Estimates for ideal, clean interfaces

Y$_{2}$BiO$_{2}$(001) (I4/mmm) grown on Ba$_{2}$In$_{2}$O$_{5}$(100) (Ima2) by ML-predicted r²SCAN+rVV10 (remark: this method failed a lab check: work of separation) -> work of separation 3.33 J m-2
TiN(100) (Fm$\bar{3}$m) grown on InGaAs$_{2}$(100) (P$\bar{4}$m2) [zincblende (110)] by ML-predicted r²SCAN+rVV10 (remark: this method failed a lab check: work of separation) -> work of separation 0.8 J m-2
Al(110) (Fm$\bar{3}$m) grown on Pd$_{5}$B$_{2}$(100) (C2/c) by ML-predicted r²SCAN+rVV10 -> work of separation 3.89 J m-2
LiO(10$\bar{1}$0) (P6$_{3}$/mmc) grown on ZnSe(110) (F$\bar{4}$3m) by ML-predicted r²SCAN+rVV10 -> work of separation 0.28 J m-2
TaP(001) (I4$_{1}$md) grown on KCl(100) (Fm$\bar{3}$m) by ML-predicted r²SCAN+rVV10 (remark: this method failed a lab check: work of separation) -> work of separation 0.62 J m-2
V$_{8}$N(100) (P4$_{2}$/mnm) grown on LaBi(100) (Fm$\bar{3}$m) by ML-predicted r²SCAN+rVV10 -> work of separation 2.27 J m-2
Nb$_{3}$Te(100) (Pm$\bar{3}$n) grown on Au(110) (Fm$\bar{3}$m) by ML-predicted r²SCAN+rVV10 -> work of separation 3.38 J m-2
YB$_{12}$(100) (Fm$\bar{3}$m) grown on BiOF(001) (P4/nmm) by ML-predicted r²SCAN+rVV10 (remark: this method failed a lab check: work of separation) -> work of separation 0.97 J m-2
K$_{2}$HgO$_{2}$(001) (I4/mmm) grown on HfGeTe$_{4}$(010) (Cmc2$_{1}$) by ML-predicted r²SCAN+rVV10 -> work of separation 0.24 J m-2
Ta$_{3}$Al$_{2}$C(100) (P4$_{1}$32) grown on Pt(111) (Fm$\bar{3}$m) by ML-predicted r²SCAN+rVV10 -> work of separation 5.28 J m-2
Pd$_{4}$Se(100) (P$\bar{4}$2$_{1}$c) grown on ZnAl$_{2}$O$_{4}$(110) (Fd$\bar{3}$m) by ML-predicted r²SCAN+rVV10 (remark: this method failed a lab check: work of separation) -> work of separation 1.46 J m-2
NiB(110) (Cmcm) grown on TiGe$_{2}$(010) (Fddd) by ML-predicted r²SCAN+rVV10 -> work of separation 2.62 J m-2
ZrGe$_{2}$(010) (Cmcm) grown on Y$_{2}$BiO$_{2}$(103) (I4/mmm) by ML-predicted r²SCAN+rVV10 -> work of separation 1.71 J m-2
C2221 Y3TaO7(110) on P63/mmc MnTe(0001) by ML-predicted r²SCAN+rVV10 -> work of separation 0.8 J m-2
Ni(111) on Pd2Si(10−11) (Fe2P structure) by ML-predicted r²SCAN+rVV10 (remark: this method has passed no lab check, and failed one on pairs that react) -> work of separation 3.18 J m-2
CaCrO$_{4}$(110) (I4$_{1}$/amd) grown on Na$_{3}$Sb(10$\bar{1}$0) (P6$_{3}$/mmc) by ML-predicted r²SCAN+rVV10 -> work of separation 0.63 J m-2